Rough figures, taken from calculations and perturbed at random

approximate HSE06 gives a Sn_Hf substitution beside La at a Hf site in baddeleyite-type HfO2 (remark: the host may rearrange around La_Hf–Sn_Hf(+1)) a +2/+1 ionization level above the VBM of 0.46 eV.

approximate HSE06 predicts that Li occupying one Al site with substitutional Ge on the Al site as its nearest neighbour in 2H-AlN has a neutral complex dissociation energy of 5.12 eV.

approximate HSE06 predicts that In on Si's site next to Se on Si's site in diamond cubic Si (Fd-3m) has a transition level above valence band (+1/0) of 1.15 eV.

approximate HSE06 gives substitutional As on the Si sublattice next to Sn on the Si site in α-quartz SiO2 a complex binding energy for total charge +1 of 0.3 eV.

approximate HSE06 gives a vacant Ga site paired with a V_N vacancy in wurtzite GaN (P63mc) a complex binding energy for total charge +3 of 1.98 eV.

approximate HSE06 predicts that F on C's site next to Sc on Si's site in 4H-SiC (P63mc) has a binding energy, neutral complex from neutral partners of 5 eV.

approximate HSE06 predicts that a complex of a vacant oxygen site and a H_i interstitial in cubic Sc2O3 (remark: the atom fills the vacancy) has a +3/+1 level, VBM-referenced of 2.61 eV.

approximate HSE06 predicts that Al in place of one Ge atom paired with Al substituting for Ge in tetragonal GeO2 has a defect-pair binding energy for Al_Ge(-1) + Al_Ge(-1) → Al_Ge–Al_Ge(-2) of -0.7 eV.